Estimates for ideal, clean interfaces

ML-r2SCAN+rVV10 predicts that ScSi(111) [Cmcm] grown on Mg₃NF₃(100) [Pm3̄m] (remark: this method failed a lab check: work of separation) has an ideal work of separation of 0.94 J/m2.
ML-r2SCAN+rVV10 predicts that SrAg₅(101̄0) [P6/mmm] grown on Nb₆C₅(111̄) [C2/m] has an ideal work of separation of 2.31 J/m2.
ML-r2SCAN+rVV10 gives Ama2 Sr2SnS4(010) on I-42d CuGaTe2(110) an ideal work of separation of 0.64 J/m2.
ML-r2SCAN+rVV10 gives PdSb₂(100) [Pa3̄] grown on Sc₂Si₂O₇(010) [C2/m] (remark: this method failed a lab check: work of separation) an ideal work of separation of 0.55 J/m2.
ML-r2SCAN+rVV10 gives Sr₂Ru₃O₁₀(101̄) [C2/m] grown on SrNbO₃(010) [Pnma] an ideal work of separation of 3.71 J/m2.
ML-r2SCAN+rVV10 gives I4/mmm WSi2(110) on P-3c1 Mg4Ta2O9(0001) (remark: this method failed a lab check: work of separation) an ideal work of separation of 0.89 J/m2.
ML-r2SCAN+rVV10 predicts that TbMg(100) [Pm3̄m] grown on CaNb₂O₄(010) [Pbcm] (remark: this method failed a lab check: work of separation) has an ideal work of separation of 1.58 J/m2.
ML-r2SCAN+rVV10 predicts that TiAlN₂(001) [P4/mmm] [rock salt (100)] grown on InTe(100) [Fm3̄m] has an ideal work of separation of 1.28 J/m2.
ML-r2SCAN+rVV10 gives Ti₃O(0001) [P3̄1c] grown on InF₃(0001) [R3̄c] (remark: this method failed a lab check: work of separation) an ideal work of separation of 5.13 J/m2.
ML-r2SCAN+rVV10 predicts that LaRh(010) [Cmcm] grown on In(110) [I4/mmm] has an ideal work of separation of 1.77 J/m2.
ML-r2SCAN+rVV10 gives Fm-3m MgO(100) on R-3m AgScO2(01-12) an ideal work of separation of 0.85 J/m2.
ML-r2SCAN+rVV10 gives CaTe(100) [Fm3̄m] grown on MgF₂(110) [P4₂/mnm] an ideal work of separation of 0.56 J/m2.
ML-r2SCAN+rVV10 predicts that I4/mcm W5Si3(100) on Fm-3m Ni(100) has an ideal work of separation of 3.39 J/m2.
ML-r2SCAN+rVV10 gives YGa₂(0001) [P6/mmm] grown on Y₆WO₁₂(101̄1) [R3̄] (remark: this method failed a lab check: work of separation) an ideal work of separation of 1.9 J/m2.
ML-r2SCAN+rVV10 predicts that Pa-3 PdAs2(100) on Cmc21 MoP2(010) has an ideal work of separation of 1.42 J/m2.
ML-r2SCAN+rVV10 gives Pd₁₃Te₃(111) [Fd3̄m] grown on VRh₃(111) [Pm3̄m] an ideal work of separation of 3.42 J/m2.
ML-r2SCAN+rVV10 predicts that Ni₃S₂(011̄2) [R32] grown on Mo(110) [Im3̄m] has an ideal work of separation of 3.87 J/m2.
ML-r2SCAN+rVV10 predicts that ZrTe₂(0001) [P3̄m1] grown on MgWO₄(010) [P2/c] (remark: this method failed a lab check: work of separation) has an ideal work of separation of 0.27 J/m2.
ML-r2SCAN+rVV10 gives Fm-3m InTe(100) on P6/mmm ZrB2(10-11) an ideal work of separation of 1.46 J/m2.
ML-r2SCAN+rVV10 predicts that RhSi(110) [P2₁3] grown on Sr₂Nb₂O₇(010) [Cmc2₁] (remark: this method failed a lab check: work of separation) has an ideal work of separation of 0.71 J/m2.
ML-r2SCAN+rVV10 gives Hf₂Si(211) [I4/mcm] grown on ThP(100) [Fm3̄m] an ideal work of separation of 2.17 J/m2.
ML-r2SCAN+rVV10 predicts that Cmcm TiSi2(010) on C2/m TaSb2(20-1) has an ideal work of separation of 2.05 J/m2.
ML-r2SCAN+rVV10 gives Nb₂B₃(010) [Cmcm] grown on TaRu(111) [P4/mmm] an ideal work of separation of 4.4 J/m2.
ML-r2SCAN+rVV10 gives TaTe₂(201̄) [C2/m] grown on SiO₂(101̄0) [P3₂21] (remark: this method failed a lab check: work of separation) an ideal work of separation of 0.47 J/m2.